A machine-learned model estimated all of the following values to approximate the stated functional; they are not calculations or measurements. Some random noise has been added.

The table lists the ML-estimated HSE06 hybrid DFT E$_{bind}$ (isolated defects minus complex) for neutral pair from neutral constituents for an arsenic–silver defect pair (As$_\text{Ge}$–Ag$_\text{Ge}$) in quartz-type GeO$_{2}$ as 3.8 eV.
For the work of separation (relaxed, with the impurity staying on whichever surface gives the lower energy) for a layer of Cr(110) on a substrate of NbO(110) with 6.7e14 carbon atoms per square centimetre sandwiched between them (remark: not checked against measurements), the ML-estimated r2SCAN meta-GGA value is 3.2 J/m².
For the work of separation (relaxed, with the impurity staying on whichever surface gives the lower energy) for an overlayer of Al(111) on TaSi2(11-21) with fluorine at an areal density of 3.5 nm^-2 at the buried interface (remark: this method has passed no lab check, and failed one on pairs that react), the ML-estimated r2SCAN+rVV10 value is 1.8 J/m².
At the ML-estimated r2SCAN meta-GGA level, the interfacial dopant segregation energy for zinc at an interstitial site at the interface that Si(100) forms with Ta (remark: an idealized interface) is -2.21 eV.
Our ML-estimated HSE06 hybrid DFT estimate of the interstitial binding energy (relative to the existing neutral cluster and a distant neutral interstitial, positive if bound) for germanium containing a single nitrogen interstitial attached to the dopant-decorated vacancy Sb3V is 1.5 eV.
